Rough figures, taken from calculations and perturbed at random.

In the approximate r²SCAN description of Si migration by the interstitial mechanism in HfZrO4 (Pc, ordered ferroelectric, charge +4), the upper bound on the migration barrier (within the (0 1 0) plane) is about 2.32 eV.
Question: For interstitial fluorine (F_{i}) diffusion in β-Ga2O3 (C2/m, -1 charge state), what is the upper bound on the migration barrier (within the (0 0 1) plane) in approximate r²SCAN? Answer: about 1.3 eV.
Approximate r²SCAN puts the upper bound on the migration barrier (in all three dimensions) for interstitial tantalum (Ta_{i}) diffusion in θ-Al2O3 (C2/m, +2 charge state, unpaired electrons: 1) at about 2.80 eV.
Modelling interstitial zinc (Zn_{i}) diffusion in α-quartz GeO2 (P3_121, +2 charge state) with approximate r²SCAN, one finds that the upper bound on the migration barrier (in all three dimensions) is about 1.8 eV.
For the upper bound on the migration barrier (within the (0 0 1) plane) of interstitial arsenic (As_{i}) diffusion in rutile GeO2 (P4_2/mnm, +5 charge state), approximate r²SCAN yields about 2.29 eV.
Density functional theory with approximate r²SCAN puts the upper bound on the migration barrier (in all three dimensions) for interstitial arsenic (As_{i}) diffusion in rutile GeO2 (P4_2/mnm, +5 charge state) at 2.0 eV.
If approximate r²SCAN is used for Fe migration by the interstitial mechanism in GaN (P63mc, wurtzite, charge +2, unpaired electrons: 4), the resulting upper bound on the migration barrier (in all three dimensions) is 1.04 eV.
